Machine-learning estimates, not calculations

{"formula": "theta-aluminium oxide", "sg": "C2/m, No. 12", "case": "B_Al-Hf_Al associate", "xc": "estimated HSE06", "binding energy for B_Al^× + Hf_Al′ → (B_Al-Hf_Al)′ (> 0 is attractive) [eV]": 0.77}
{"formula": "Si2N2O", "sg": "Cmc21", "case": "Ru migration by the interstitial mechanism, orthorhombic, charge +2", "xc": "ML-estimated HSE06", "migration barrier [eV]": 0.88}
{"formula": "gallium(III) nitride", "case": "F_N-Ni_i associate", "xc": "ML-estimated HSE06", "remark": "shallow levels aren't counted", "charge-state transition level (3+/2+) referenced to the VBM [eV]": 0.38}
{"formula": "cubic indium sesquioxide", "case": "Al_In-S_O associate", "xc": "ML-estimated HSE06", "binding energy for EF = Ev + Eg/2 (> 0 is attractive) [eV]": 0.76}
{"formula": "hexagonal lanthanum(III) oxide", "sg": "P-3m1, No. 164", "case": "In_La-Fe_i associate", "xc": "surrogate HSE06", "remark": "shallow levels aren't counted", "charge-state transition level (0/2−) referenced to the VBM [eV]": 4.63}
{"formula": "α-quartz SiO2", "sg": "P3221", "case": "K on Si's site next to P on Si's site", "xc": "ML-predicted HSE06", "binding energy for K_Si^• + P_Si^• → (K_Si-P_Si)^•• (> 0 is attractive) [eV]": 0.41}
{"formula": "monoclinic hafnium dioxide", "sg": "P21/c, No. 14", "case": "O-vacancy-assisted migration of O-site Se, 2+ charge state", "xc": "estimated r2SCAN", "migration barrier [eV]": 2.73}
{"formula": "HfZrO4", "sg": "Pc", "case": "Ca on Hf's site next to S on O's site, an ordered alloy", "xc": "estimated HSE06", "binding energy for Ca_Hf′′ + S_O^•••• → (Ca_Hf-S_O)^•• (> 0 is attractive) [eV]": 2.12}